Estimates, from a fitted model

# ML-estimated volume per atom [Å³]; ML-estimated bulk modulus [GPa]; ML-estimated melting temperature T_m [kelvin]
Eu2S3, 22.3 81 1834
AlBa4O8Ti, 15.87 98 1875
Mn3Ta, 13.16 166 1820
BiS0.83Se0.17I [Pnma, #62], 30.3 24.0 803
CaInGaAl2O7, 12.91 120 1961
Sr0.25Eu4.75Bi3, 36.4 36.1 1607
DyRbTe4, 35.2 29.7 1238
BaCu2, 24.6 36.9 959